1. hexagonal KLiSO4, Tm on K's site: ML-r2SCAN+rVV10 with HSE06 band edges (remark: further charges may be stable; 4f levels left out) transition level above valence band (+1/0) 5.06 eV
2. Ge2MoN4 [R3m], N vacancy: ML-DD-RSH-CAM (remark: further charges may be stable) transition level above valence band (+1/0) 0.73 eV
3. InGe2As [No. 31], point defect V_In: ML-hybrid DFT (HSE06) (remark: further charges may be stable) transition level above valence band (+1/0) 0.24 eV
4. SrBi2O4 [No. 12], point defect La_Sr: ML-hybrid DFT (HSE06) (remark: further charges may be stable) transition level above valence band (+1/0) 3.63 eV
5. BaWTeO5F2 [P21/c], interstitial H: ML-r2SCAN with HSE06 band edges (remark: further charges may be stable) transition level above valence band (+1/0) 3.31 eV
6. AgZn3InS5 [No. 1], point defect V_Ag: ML-DD-RSH-CAM (remark: further charges may be stable) transition level above valence band (+1/0) 0.16 eV
7. BaAl4O7 [No. 62], point defect K_Ba: ML-r2SCAN with HSE06 band edges (remark: further charges may be stable) transition level above valence band (+1/0) 0.39 eV
8. C16H15 [No. 2], point defect Sb_H: ML-r2SCAN with HSE06 band edges (remark: further charges may be stable) transition level above valence band (+1/0) 0.85 eV
9. Ba2VN3 [Cmce], C on N's site: ML-hybrid DFT (HSE06) (remark: further charges may be stable) transition level above valence band (+1/0) 0.39 eV
10. CdZn2F6 [I4/mmm], F vacancy: ML-hybrid DFT (HSE06) (remark: further charges may be stable) transition level above valence band (+1/0) 4.69 eV
11. Li2CaGeO4 [No. 121], point defect P_Ge: ML-hybrid DFT (HSE06) (remark: further charges may be stable) transition level above valence band (+1/0) 5.42 eV
12. Nd2ZrSe5 [Pnma], Zr vacancy: ML-r2SCAN with HSE06 band edges (remark: further charges may be stable; 4f levels left out) transition level above valence band (+1/0) 0.22 eV
13. orthorhombic perovskite NaMgH3, point defect Na_Mg: ML-DD-RSH-CAM (remark: further charges may be stable) transition level above valence band (+1/0) 1.44 eV
14. MgCd3Te4 [No. 121], point defect Te_i: ML-hybrid DFT (HSE06) (remark: further charges may be stable) transition level above valence band (+1/0) 0.37 eV
15. Bi7Nb3O18 [P1], interstitial H: ML-DD-RSH-CAM (remark: further charges may be stable) transition level above valence band (+1/0) 3.35 eV
16. ZrSnS3 [Pnma], Bi on Sn's site: ML-DD-RSH-CAM (remark: further charges may be stable) transition level above valence band (+1/0) 1.51 eV
17. NaCdSb [P4/nmm], Sb vacancy: ML-r2SCAN+rVV10 with HSE06 band edges (remark: further charges may be stable) transition level above valence band (+1/0) 0.33 eV
18. SrSi6N8 [No. 44], point defect V_N: ML-hybrid DFT (HSE06) (remark: further charges may be stable) transition level above valence band (+1/0) 3.49 eV
19. Li2Ca2(SeO4)3 [Pbcn], O vacancy: ML-r2SCAN with HSE06 band edges (remark: further charges may be stable) transition level above valence band (+1/0) 1.47 eV
20. KH [No. 225], point defect Fe_K: ML-r2SCAN with HSE06 band edges (remark: further charges may be stable) transition level above valence band (+1/0) 2.76 eV
21. FrSiS3 [No. 9], point defect N_S: ML-hybrid DFT (HSE06) (remark: further charges may be stable) transition level above valence band (+1/0) 0.65 eV
22. AgCd2AlO4 [No. 121], point defect Ni_Ag: ML-r2SCAN with HSE06 band edges (remark: further charges may be stable) transition level above valence band (+1/0) 1.25 eV
23. Ba2CoTeO6 [No. 12], point defect Ni_Co: ML-hybrid DFT (HSE06) (remark: further charges may be stable) transition level above valence band (+1/0) 0.68 eV
24. TlOF [R-3m], F vacancy: ML-hybrid DFT (HSE06) (remark: further charges may be stable) transition level above valence band (+1/0) 1.40 eV
25. CsAg5Te3 [No. 136], point defect Sr_Ag: ML-r2SCAN+rVV10 with HSE06 band edges (remark: further charges may be stable) transition level above valence band (+1/0) 0.48 eV
26. Ba2GeTe2Se2 [No. 11], point defect Bi_Ge: ML-hybrid DFT (HSE06) (remark: further charges may be stable) transition level above valence band (+1/0) 0.45 eV
27. Nd4Se5S2 [No. 150], point defect V_S: ML-DD-RSH-CAM (remark: further charges may be stable; 4f levels left out) transition level above valence band (+1/0) 1.46 eV
28. TiO2 [Pbcn], Ta on Ti's site: ML-hybrid DFT (HSE06) (remark: further charges may be stable) transition level above valence band (+1/0) 3.81 eV
29. Ag2MgSiTe4 [No. 31], point defect Al_Mg: ML-DD-RSH-CAM (remark: further charges may be stable) transition level above valence band (+1/0) 1.59 eV
30. K2S2 [P-62m], Cl on S's site: ML-r2SCAN+rVV10 with HSE06 band edges (remark: further charges may be stable) transition level above valence band (+1/0) 0.63 eV
31. BeHgTe2 [No. 160], point defect Te_Be: ML-hybrid DFT (HSE06) (remark: further charges may be stable) transition level above valence band (+1/0) 0.26 eV
32. Li4Ta3NbO12 [No. 146], point defect W_Ta: ML-hybrid DFT (HSE06) (remark: further charges may be stable) transition level above valence band (+1/0) 4.17 eV